Estimates for ideal, clean interfaces

| crystal | method | work of separation [J/m²] |
|---|---|---|
| bcc V(111)/hexagonal PdTe(10-10) | ML-r²SCAN+rVV10 | 3.33 |
| orthorhombic AlGaN2(100) [wurtzite (11-20)]/orthorhombic Rh2O3(100) | ML-r²SCAN+rVV10 | 3.79 |